CaVO3 (R-3)
functional: ML-r2SCAN
polaron binding energy E_p (holes): 279 meV

Sr4P2O (#139)
functional: ML-r2SCAN
polaron binding energy E_p (holes): 84 meV

AlLuS3 (#62)
functional: ML-r2SCAN
polaron binding energy E_p (holes): 76 meV

Hf2Ca5N6 (#15)
functional: ML-r2SCAN
polaron binding energy E_p (holes): 160 meV

Ba2SbCuTe2F2 (#115)
functional: ML-r2SCAN
polaron binding energy E_p (holes): 49 meV

NbZnNaO4 (#63)
functional: ML-r2SCAN
polaron binding energy E_p (holes): 267 meV

Bi3InTe4Se2 (#109)
functional: ML-r2SCAN+rVV10 and r2SCAN
polaron binding energy E_p (holes): 11 meV

BeAl2SiAs4 (I-42m)
functional: ML-r2SCAN
polaron binding energy E_p (holes): 10 meV